Surrogate-model predictions

ML-estimated hybrid DFT (HSE06) gives interstitial F adjacent to interstitial Li ($\mathrm{F_{i}}$–$\mathrm{Li_{i}}$) in monoclinic HfO$_2$ (P2$_1$/c) (remark: shallow levels aren't counted) an ε(0/2−) − E$_v$ of 5.68 eV.
estimated hybrid DFT (HSE06) gives interstitial Be adjacent to interstitial Ni ($\mathrm{Be_{i}}$–$\mathrm{Ni_{i}}$) in zincblende SiGe (an ordered alloy) (remark: shallow levels aren't counted) an ε(2+/0) − E$_v$ of 0.27 eV.